ML-r²SCAN predicts that Ca2Co4AgIn3 [P4_2/mcm] has a reflectivity at 550 nm of 58.1 %.

ML-r2SCAN+rVV10 shifted to the HSE06 gap gives H21C17BrO4F2 [P2_1/c] a predicted onset energy in excess of the band gap Eg of 0.044 eV.